Learned estimates of DFT results for materials that may not exist (not calculations)

SrCa2YIr (Fm-3m)
functional: ML-r2SCAN
estimated band gap: 0.0 eV

SrInAgS3 (Pnma)
functional: ML-r2SCAN
hole mass: 1.3 m_e

Zn2InTi2TaO10 (Pbcm), (Ta_Zn + Zn_Ta) defect complex, charge: 0
functional: ML-r2SCAN
energy to exchange two nearby atoms: 1.0 eV

Ag2HgSiO4 (I-4)
functional: ML-r2SCAN
bulk modulus: 95 GPa

LaIr5/silicon(110)
functional: ML-r2SCAN with HSE06 band edges
remark: this method failed a lab check
electron barrier: 0.6 eV

Ni2TiO3 (Pmmn)
functional: ML-r2SCAN+U
electronic permittivity: 7.9

MgAuScO3(102) slab (P21/m)
functional: ML-r2SCAN
ionization potential: 5.0 eV

orthorhombic perovskite-structured lanthanum gallate (010)/aluminum(001) interface
functional: ML-r2SCAN+rVV10 with HSE06 band edges
electron barrier: 1.8 eV

RaAgF4 (I4/mcm)
functional: ML-r2SCAN
energy of formation: -2.7 eV per atom

a-Si9As52Se11S28 (at.%)
functional: ML-HSE06
remark: a learned potential made the glass
estimated gap without tail states: 2.2 eV

BaSr5Al2La2O12 (Amm2), (113) surface
functional: ML-r2SCAN+U
surface energy: 1.0 J/m²

AgSc5O8 (F-43m), 300 K
functional: ML-r2SCAN+rVV10
isotopically pure lattice thermal conductivity: 5 W/(m K)

I4/mmm TiAl3(101) on P-4m2 InGaAs2(100) [zincblende (110)]
functional: ML-r2SCAN+rVV10
remark: this method failed a lab check
work of separation: 2.0 J/m²

In7AlSb8 (F-43m), interstitial nickel (Ni(i))
functional: an ML model of the study of a defect (r2SCAN+rVV10, against HSE06's band edges)
remark: further charges may be stable
defect's formation energy in mid-gap, under the growth that favours it: 1.9 eV

YRu2GeP (I4mm), neutral missing ruthenium atom (v(Ru)), Ru-rich
functional: ML-r2SCAN
defect formation energy: 1.6 eV

Ca5Sb2O2 (I4mm)
functional: ML-r2SCANh
remark: without LO-TO splitting
top optical phonon: 409 cm⁻¹